crystal  space group  case  method  remark  result
a-SiO₂/a-HfO₂ (oxide layer: 75% Ag + 25% V)  -  -  ML-r²SCAN  a learned potential made the glass; this method failed a lab check; the HfO2 is largely crystalline  shift in threshold voltage -0.843 V
MoS₂ (molybdenum(IV) sulfide)  P6₃/mmc  Si-on-S substitution, defect formation energy minimized over growth conditions  ML-r2SCAN+rVV10 with HSE06 band edges  further charges may be stable  midgap formation energy 2.28 eV
Ru(0001) on KBr(110)  -  -  ML-r2SCAN+rVV10 with HSE06 band edges  -  barrier height ΦBn 2.08 eV
PaCo2  Fd-3m  (111) surface  ML-r²SCAN  -  specific surface energy 1.95 J m⁻²
Ag(100)/1L-ZrSe₂  -  -  ML-r2SCAN+rVV10 with HSE06 band edges  this method failed a lab check  barrier height ΦBn 0.23 eV
C₁₀H₁₂O₄S  P2₁  -  ML-r2SCAN+rVV10  -  estimated electronic band gap 4.11 eV
PdSiB2O6  I-42d  -  ML-r2SCAN+rVV10  -  electron effective mass m* 6.3 m₀
Ba₃(BO₃)₂ (barium orthoborate)  R3̄c  (011̄2) surface plane  ML-r²SCAN  -  specific surface energy 0.61 J m⁻²
Fe3CoTc9Rh2Au  Cmce  -  ML-r²SCAN  -  free-carrier plasma frequency 3.30 eV
K2BaP4O12  I-4  interstitial O  ML-HSE  further charges may be stable  (0/-1) defect level above the top of the valence band 2.97 eV
Ir(111) on Sr₂TiO₄(001)  -  -  ML-r2SCAN+rVV10 with HSE06 band edges  -  barrier height ΦBn 1.28 eV
(011)-oriented CoPd surface  P2₁/m  -  ML-r²SCAN  -  vacuum work function 4.66 eV
Ba2Sr3Ca5C2N3  F-43m  -  ML-r²SCAN  -  estimated electronic band gap 0.00 eV
β-Al₀.₇₅Ga₁.₂₅O₃/β-AlIn₀.₅Ga₀.₅O₃, pseudomorphic on β-Ga₂O₃(2̄01)  -  -  an ML model of a dielectric-dependent hybrid+SOC  this method failed a lab check  conduction band discontinuity ΔEc (positive if higher in β-AlIn₀.₅Ga₀.₅O₃) -0.28 eV
K3BSe3  P63/m  Cl on Se's site  ML-r2SCAN+rVV10 with HSE06 band edges  further charges may be stable  (+1/0) defect level above the top of the valence band 2.19 eV
SrTe2  Pa-3  F on Te's site  ML-r2SCAN+rVV10 with HSE06 band edges  further charges may be stable  (+1/0) defect level above the top of the valence band 0.41 eV
InAl₂P₃  Imm2  P-on-In antisite defect  ML-DD-RSH-CAM  further charges may be stable  (+1/0) defect level above the top of the valence band 1.52 eV
amorphous As9In5P3Se83  -  -  ML-r2SCAN+rVV10  a learned potential made the glass  formation energy relative to the pure elements -0.01 eV per atom
Mg₃ZnTe₄  P4̄m2  Zn vacancy defect, defect formation energy minimized over growth conditions  ML-r2SCAN+rVV10 with HSE06 band edges  further charges may be stable  midgap formation energy 1.14 eV
rhombohedral ZnPdF₆(011̄2) covered by perovskite LaLuO₃(001)  -  -  ML-r2SCAN+rVV10 with HSE06 band edges  -  valence band discontinuity ΔEv (positive if higher in LaLuO₃) 2.14 eV
InAsOS2  Pnma  -  ML-r2SCAN+rVV10  -  E_form -0.78 eV per atom
In₂MnTeO₆  Fm3̄m  -  ML-r2SCAN+U  without LO-TO splitting  highest Γ-point phonon frequency 684 cm⁻¹
Sn (tin)  I4₁/amd  dilute Sb impurity  ML-r²SCAN  -  heat of solution with respect to the pure elemental solute 0.15 eV
(101̄0)-oriented Sc₅RhTe₄ surface  R3̄m  -  ML-r2SCAN+rVV10  -  vacuum work function 3.86 eV
amorphous Al₀.₅₃Si₀.₃₄Ca₀.₁₃Ox  -  -  ML-r2SCAN with HSE06's shift  a learned potential made the glass; this method failed a lab check  estimated Tauc gap 6.21 eV
C₁₁H₅F₄NO  P1̄  -  ML-r2SCAN+rVV10  -  electron effective mass m* 5.5 m₀
Li₅AsSe₄NOF₅  C2/m  -  ML-r²SCAN  -  E_form -1.88 eV per atom
BaKZr2Te6  C2/c  -  ML-r2SCAN+rVV10  -  E_form -1.22 eV per atom
La2O(CN2)2  C2/c  (110) surface, from the bulk band edges  ML-HSE  -  ionization potential 6.47 eV
Ir2SO6  P321  -  ML-r2SCAN+U  -  elastic shear modulus 103 GPa
amorphous Zr-Sc-O-N (cation ratio Zr:Sc = 93:7, N/(N+O) = 0.07)  -  -  ML-r2SCAN+rVV10  a learned potential made the glass  Young's modulus E 142 GPa
MnRu on amorphous ZrO2  -  -  ML-r²SCAN  a learned potential made the glass  W_sep (unrelaxed) 2.24 J m⁻²